Surrogate-model predictions for possibly hypothetical materials (not calculations)

## In0.125Ga0.875As0.0625P0.9375/In0.1875Al0.0625Ga0.75As interface, (001) orientation, at the in-plane lattice constant of GaAs
ML-HSE06 with spin–orbit coupling results
predicted E_g(In0.125Ga0.875As0.0625P0.9375): 1.78 eV

## In0.25Ga0.75As0.625P0.375/MgS interface, (110) orientation, at the in-plane lattice constant of GaAs0.25Sb0.75
ML-HSE06 with spin–orbit coupling results
predicted E_g(In0.25Ga0.75As0.625P0.375): 0.438 eV

## In0.25Al0.6875Ga0.0625As/In0.125Al0.75Ga0.125As0.875P0.125 interface, (001) orientation, at the in-plane lattice constant of In0.375Al0.625As
ML-HSE06 with spin–orbit coupling results
predicted E_g(In0.25Al0.6875Ga0.0625As): 1.84 eV

## InP/GaAs1−xSbx (x = 0.0625) interface, (001) orientation, at the in-plane lattice constant of In0.625Ga0.375As
ML-HSE06 with spin–orbit coupling results
predicted E_g(InP): 1.33 eV

## AlxGa1−xSb (x = 0.5625)/AlAs1−xSbx (x = 0.6875) interface, (001) orientation, at the in-plane lattice constant of InAs
ML-HSE06 with spin–orbit coupling results
predicted E_g(Al0.5625Ga0.4375Sb): 1.21 eV

## MgS1−xSex (x = 0.125)/AlAs1−xPx (x = 0.6875) interface, (001) orientation, at the in-plane lattice constant of GaP
ML-HSE06 with spin–orbit coupling results
predicted E_g(MgS0.875Se0.125): 3.82 eV

## AlxGa1−xSb (x = 0.5625)/InAs1−xPx (x = 0.8125) interface, (001) orientation, at the in-plane lattice constant of GaAs
ML-HSE06 with spin–orbit coupling results
predicted E_g(Al0.5625Ga0.4375Sb): 0.59 eV

## InxAl1−xAs (x = 0.5)/InxAl1−xAs (x = 0.1875) interface, (110) orientation, at the in-plane lattice constant of InP
ML-HSE06 with spin–orbit coupling results
predicted E_g(In0.5Al0.5As): 1.41 eV